Estimates, from a fitted model

# ML-estimated polycrystalline shear modulus [GPa]
barium lanthanum selenide (BaLa₂Se₄) [Pnma, orthorhombic]: 26.4
intermetallic Mn₃Pd₂: 57
hafnium cobalt silicide (HfCo₂Si): 96
B₆Ir₂₀Mn₃: 127
InAgSe3Hg: 13.8
rubidium potassium iodide (Rb₀.₀₅K₀.₉₅I): 5.8
C₂CaCl₆Mg: 9.6
intermetallic ZrMoFe₀.₉₈Mn₀.₀₂: 58
MnNbAl: 92
manganese copper aluminum boride (Mn₁.₉Cu₀.₁AlB₂): 103
Cu2Ga0.06Ge0.94Se3: 21.9
Br₂OSe₂: 7.0
Rh0.4Cu0.6: 68
scandium bromide (ScBr₂): 12.6
neodymium samarium bromide (Nd₀.₂Sm₀.₈Br₃): 12.9
cerium zinc copper antimonide (Ce₂Zn₃Cu₉Sb₇): 35.9